ML estimates for possibly hypothetical materials.

[ML-r²SCAN] Ti4SiC3 MAX phase: vibrational Helmholtz free energy at 1000 K = -165 meV atom⁻¹